Calculated results with some random noise added

Task: estimate the approximate HSE06 result for Lu on Hf's site next to S on O's site in monoclinic HfO2 (remark: a level of Lu_Hf–S_O may be missing).
Answer: binding energy for Lu_Hf(-1) + S_O(+2) → Lu_Hf–S_O(+1) 0.99 eV